Learned estimates of DFT results for possibly hypothetical materials.

We ran ML-r2SCAN on Sr10CaRu4O20 in I4/m and found that its bulk modulus is 126 GPa.
We ran ML-r2SCAN on Nb16FeCoBi5Sb5 in R3m and found that its bulk modulus is 141 GPa.
When Ba4PdTiTa2O12 in P4/mmm is calculated with ML-r2SCAN, the bulk modulus is 168 GPa.
When TiGe in I41/amd is calculated with ML-r2SCAN, the bulk modulus is 133 GPa.
When Mn2TiS4 in Cm is calculated with ML-r2SCAN, the bulk modulus is 62 GPa.
When C19Li20INO3 in P1 is calculated with ML-r²SCAN+rVV10, the bulk modulus is 61 GPa.
We ran ML-r2SCAN on La5CuSn6Rh2 in I41/amd and found that its bulk modulus is 73 GPa.
We ran ML-r2SCAN on MgRh5 in Cmmm and found that its bulk modulus is 217 GPa.
When YRh2Ni2 in P-4m2 is calculated with ML-r2SCAN, the bulk modulus is 170 GPa.
We ran ML-r2SCAN on Ti5Zr in P-62m and found that its bulk modulus is 110 GPa.
When CaCdBe(SO4)F4 in Amm2 is calculated with ML-r2SCAN, the bulk modulus is 80 GPa.
We ran ML-r2SCAN on Ca8Nb12Ga2Ni6Ag15 in P-3 and found that its bulk modulus is 87 GPa.